# Values estimated by a neural network for real and hypothetical materials

[ML-r2SCAN with HSE06 band edges] YAl3C3 in P2/c, monoclinic, native aluminum interstitial (Al_i) (remark: further charges may be stable): donor level (+1/0) above E_v = 0.8 eV
[ML-r2SCAN+rVV10 with HSE06 band edges] barium fluoride (111) (Fm-3m) on a HgSiO3(100) (Pm-3m) substrate: hole barrier from the film into the substrate = -2.8 eV
[ML-r2SCAN+rVV10] CsYGeCl6 in P312, trigonal, temperature: 300: isotropic average of the lattice thermal conductivity tensor at 300 K without isotopic disorder (phonon Boltzmann equation, r2SCAN meta-GGA) = 0.5 W/m-K
[ML-r2SCAN meta-GGA] Nb4Co5Bi5 in I-4, (100) surface: surface energy γ = 1.5 J/m²